zinc cyanamide [I-4m2], N self-interstitial; ML-HSE06 hybrid DFT (remark: further charges may be stable); transition level above valence band (0/-1) 1.9 eV
2H epsilon-gallium selenide, N atom occupying a Se lattice site; ML-HSE06 hybrid DFT (remark: further charges may be stable); transition level above valence band (0/-1) 0.2 eV